Machine-learning estimates, not calculations

{"formula": "SrMoO4(112)/Zn3Mo2O9(001)", "xc": "surrogate r²SCAN+rVV10", "work of separation [J/m^2]": 1}